Estimates for ideal, clean interfaces

{"compound": "Zr2Se(100) on top of Er(10-10)", "method": "surrogate r2SCAN+rVV10", "work of separation [J/m²]": 2.15}
{"compound": "Cu3Au(100) on top of TiB(101)", "method": "surrogate r2SCAN+rVV10", "work of separation [J/m²]": 3.9}
{"compound": "ZrIr3(111) on top of BaNbO3(111)", "method": "surrogate r2SCAN+rVV10", "work of separation [J/m²]": 4.38}
{"compound": "Au(111) on top of LaSb(100)", "method": "surrogate r2SCAN+rVV10", "work of separation [J/m²]": 1.5}
{"compound": "LiZn(111) on top of SiTe2(01-11)", "method": "surrogate r2SCAN+rVV10", "work of separation [J/m²]": 1.28}
{"compound": "CuAu(110) on top of RuGa2(001)", "method": "surrogate r2SCAN+rVV10", "remark": "this method failed a lab check: work of separation", "work of separation [J/m²]": 2.92}
{"compound": "Cd(0001) coating on Y-terminated YB2(11−21)", "method": "surrogate r2SCAN+rVV10", "remark": "this method has passed no lab check, and failed one on pairs that react", "work of separation [J/m²]": 1.61}
{"compound": "CuZn(110) coating on LiNbO3(11−20)", "method": "surrogate r2SCAN+rVV10", "remark": "this method failed a lab check: a work of adhesion's change between two substrates", "work of separation [J/m²]": 0.74}
{"compound": "CoB(210) on top of tetragonal PbTiO3(100)", "method": "surrogate r2SCAN+rVV10", "remark": "this method failed a lab check: work of separation", "work of separation [J/m²]": 1.58}
{"compound": "RuAl(100) on top of CdSnAs2(110)", "method": "surrogate r2SCAN+rVV10", "remark": "this method failed a lab check: work of separation", "work of separation [J/m²]": 3.64}
{"compound": "R-3m RbNdS2(10-11) on F-43m ZnSe(110)", "method": "surrogate r2SCAN+rVV10", "work of separation [J/m²]": 0.36}
{"compound": "Ag(111) on top of B6As(0001)", "method": "surrogate r2SCAN+rVV10", "remark": "this method failed a lab check: work of separation", "work of separation [J/m²]": 2.22}